Formula	Method	Remark	n-type Schottky barrier [eV]
tetragonal NbRu(101)/trigonal ZrSe2(0001) interface	ML-r²SCAN+rVV10 with HSE06 band edges	this method failed a lab check	0.14
Fddd TiSi2(111) on F-43m ZnTe(100)	ML-r²SCAN+rVV10 with HSE06 band edges	this method failed a lab check	1.49
cubic ZrC(100)/orthorhombic Ag5SbS4(010) interface	ML-r²SCAN+rVV10 with HSE06 band edges	this method failed a lab check	0.75
CsCl-type TbMg(110)/cubic AlAs(110) interface	ML-r²SCAN+rVV10 with HSE06 band edges	this method failed a lab check; 4f levels left out	0.59
Cmcm TiSi2(001) on Fm-3m MgO(100)	ML-r²SCAN+rVV10 with HSE06 band edges	this method failed a lab check	3.29
cubic LaRu2(111)/tetragonal YPO4(110) interface	ML-r²SCAN+rVV10 with HSE06 band edges	this method failed a lab check	2.38
P63/mmc Ti2InN(0001) on Fm-3m KH(100)	ML-r²SCAN+rVV10 with HSE06 band edges	this method failed a lab check	0.58
B2 PrCd(100)/hexagonal MoS2(0001) interface	ML-r²SCAN+rVV10 with HSE06 band edges	this method failed a lab check; 4f levels left out	0.51
tetragonal FePt(100)/3R-CuCrO2(11-20) interface, fit 3	ML-r²SCAN+rVV10 with HSE06 band edges	this method failed a lab check	1.68
cubic Fe4N(110)/α-BaCu2Se2(100) interface	ML-r²SCAN+rVV10 with HSE06 band edges	this method failed a lab check	0.87
P4/mbm Mo3B2(100) on I-42d CuInTe2(110), fit 3	ML-r²SCAN+rVV10 with HSE06 band edges	this method failed a lab check	0.33
cubic Laves phase MgCu2(100)/cubic SrS(100) interface	ML-r²SCAN+rVV10 with HSE06 band edges	this method failed a lab check	0.69
CaCu5-type YCo5(0001)/cubic SrN2O6(100) interface	ML-r²SCAN+rVV10 with HSE06 band edges	this method failed a lab check	0.91
I4/mmm TiAl3(112) on P21/c Ba2Bi2O5(10-1)	ML-r²SCAN+rVV10 with HSE06 band edges	this method failed a lab check	0.38
L12 Ni3Si(111)/cubic ScPtSb(110) interface	ML-r²SCAN+rVV10 with HSE06 band edges	this method failed a lab check	0.76
body-centered cubic Nb(110)/cubic CdSe(110) interface	ML-r²SCAN+rVV10 with HSE06 band edges	this method failed a lab check	-0.41
trigonal Ta2C(0001)/rhombohedral LaSb5O12(10-14) interface	ML-r²SCAN+rVV10 with HSE06 band edges	this method failed a lab check	1.20
MAX-phase V2GaC(0001)/antifluorite Be2C(111) interface	ML-r²SCAN+rVV10 with HSE06 band edges	this method failed a lab check	0.94
orthorhombic AuSn4(001)/trigonal La2O3(0001) interface	ML-r²SCAN+rVV10 with HSE06 band edges	this method failed a lab check	2.28
hexagonal LaGa2(0001)/monoclinic MnPS3(001) interface	ML-r²SCAN+rVV10 with HSE06 band edges	this method failed a lab check	0.85
orthorhombic NiGe(101)/rhombohedral GeTe(11-20) interface	ML-r²SCAN+rVV10 with HSE06 band edges	this method failed a lab check	0.64
orthorhombic Ni2Si(101)/rhombohedral AgScO2(01-12) interface	ML-r²SCAN+rVV10 with HSE06 band edges	this method failed a lab check	1.29
fcc Ni(100)/orthorhombic Y3TaO7(010) interface	ML-r²SCAN+rVV10 with HSE06 band edges	this method failed a lab check	2.07
rutile-type IrO2(110)/cubic C(111) interface	ML-r²SCAN+rVV10 with HSE06 band edges	this method failed a lab check	4.04
P-31c Ti6O(10-10) on F-43m AlAs(110), fit 3	ML-r²SCAN+rVV10 with HSE06 band edges	this method failed a lab check	0.71
face-centered cubic Ag(100)/orthorhombic AlO2H(100) interface	ML-r²SCAN+rVV10 with HSE06 band edges	this method failed a lab check	3.37
cubic VH2(111)/ferroelectric orthorhombic HfO2(100) interface	ML-r²SCAN+rVV10 with HSE06 band edges	this method failed a lab check	1.88
α-Th(100)/rhombohedral Bi2Se3(0001) interface	ML-r²SCAN+rVV10 with HSE06 band edges	this method failed a lab check	-0.57
cubic TiRu(110)/orthorhombic Pb3O4(100) interface	ML-r²SCAN+rVV10 with HSE06 band edges	this method failed a lab check	0.07
tetragonal MnAl(001)/orthorhombic Sr2Ta2O7(010) interface, fit 2	ML-r²SCAN+rVV10 with HSE06 band edges	this method failed a lab check	-0.09
cubic RuAl(110)/cubic PbF2(111) interface, fit 2	ML-r²SCAN+rVV10 with HSE06 band edges	this method failed a lab check	2.15
tetragonal YSi2(001)/pyrite-type PtAs2(100) interface	ML-r²SCAN+rVV10 with HSE06 band edges	this method failed a lab check	0.24